Cd0.5625Mg0.4375Se0.6875Te0.3125/In0.8125Ga0.1875As0.375Sb0.625 (substrate: InP(001)) was studied in ML-HSE06+SOC (remark: this method failed a lab check), where its electron barrier from the first layer into the second equals -0.32 eV.